Estimates from a network trained on simulations for materials that may not exist (not calculations):

formula; space group; theory; estimated band gap [eV]
Mg2GeS4; Imma; ML-hybrid DFT (HSE06); 1.12
PdGeSe3; P2/m; ML-HSE06+D3; 1.49
C11H14N3O5P; P-1; ML-hybrid DFT (HSE06); 3.72
BaSc2S4; Pnma; ML-hybrid DFT (HSE06); 2.27
MgMn3Te4; P-4m2; ML-hybrid DFT (HSE06); 2.91
NaBiSe2; I41/amd; ML-G0W0 with spin-orbit coupling; 0.68
La3Sc2Ti12AlO34; P21/m; ML-hybrid DFT (HSE06); 2.66
InPO4; Pmn21; ML-HSEsol; 4.71